- Ni2P2Se3S3 (#1): ML-r²SCAN+rVV10 (remark: without LO-TO splitting) maximum zone-center phonon frequency (no LO-TO splitting) 557 cm^-1
- NbZr gate electrode on a-ZrO2, interfacial oxygen 7 nm⁻²: ML-r2SCAN (remark: a learned potential made the glass; this method failed a lab check) effective work function 3.7 eV
- KNi2(CrO4)2(OH)·H2O (Cm): ML-HSE06 predicted electronic band gap 3.2 eV
- MgPt2Si2 (#12): ML-r2SCAN bulk modulus 144 GPa
- bilayer NbS2I2 (group 12): ML-r²SCAN+rVV10 (remark: this method failed a lab check) work of separation 0.23 J/m²
- Ca2B4IrPt3Rh(11-20) slab (#160): ML-r2SCAN WF 4.1 eV
- Hf3Ta7N6 (#6): ML-r2SCAN shear elastic modulus 150 GPa
- InAs/Al0.75Ga0.25As0.9375Sb0.0625 interface, strained to InAs (001): ML-HSE06+SOC (remark: this method failed a lab check) CBO (second layer − the first layer) 0.8 eV